Formula & Symmetry & Functional & Smallest intraband plasma frequency [eV] \\
\hline
La2Y4Cu3O2 & I4/mmm & ML-r2SCAN & 1.7 \\
Ni$_6$Co$_5$Ga & Immm, no. 71 & ML-r2SCAN & 5.3 \\
Ca$_3$La$_{21}$Ag$_7$Ru$_7$Rh & P2/c, no. 13 & ML-r2SCAN+rVV10 & 1.4 \\
Mg$_9$Ga$_{15}$Rh$_4$Au$_3$ & R-3m, no. 166 & ML-r2SCAN & 3.2 \\
ZrV$_3$Ga$_2$C$_2$ & P3m1, no. 156 & ML-r2SCAN & 1.8 \\
Y$_2$Ir$_5$AlN$_2$ & P4/mbm, no. 127 & ML-r2SCAN & 2.4 \\
HfFe12Cr3 & P4/mmm & ML-r2SCAN & 2.6 \\
Mn3Mg2Sb4 & C2/m & ML-r2SCAN+rVV10 & 1.8 \\
TiMn$_3$Ge$_2$ & P6$_3$/mmc, no. 194 & ML-r2SCAN & 2.7 \\
Ti2Mo3Si4 & Pnma & ML-r2SCAN & 2.0 \\
HfTiInC & P6$_3$mc, no. 186 & ML-r2SCAN & 1.8 \\
YSc$_6$Sn$_4$Te$_5$PS$_2$ & C2/m, no. 12 & ML-r2SCAN & 1.1 \\
TiHf$_2$Zn & I4/mmm, no. 139 & ML-r2SCAN & 2.4 \\
NdNiIn & P-62m & ML-r2SCAN & 2.8 \\
OIr$_5$P & P4/mmm, no. 123 & ML-r2SCAN & 4.4 \\
Ba$_6$O$_3$NF$_2$ & C2/m, no. 12 & ML-r2SCAN & 2.7 \\
Zr$_6$Zn$_3$Cu$_4$AgPt$_6$ & C2/m, no. 12 & ML-r2SCAN & 2.2 \\
FeIr5Zn4 & P4/mmm & ML-r2SCAN & 4.4 \\
Y$_4$Ti$_3$ & P6$_3$/m, no. 176 & ML-r2SCAN & 1.3 \\
Ga2ScSb & R-3m & ML-r2SCAN & 4.5 \\
MgHf2Ni2Ir2Ge & P-4m2 & ML-r2SCAN & 2.0 \\
Sc$_3$Ni$_2$Rh & P2/m, no. 10 & ML-r2SCAN & 5.0 \\
Y$_5$Ag$_2$As$_5$S$_3$ & P4$_2$/mmc, no. 131 & ML-r2SCAN & 0.5 \\
Sc$_8$P$_4$Se$_3$ & C2/m, no. 12 & ML-r2SCAN & 2.5 \\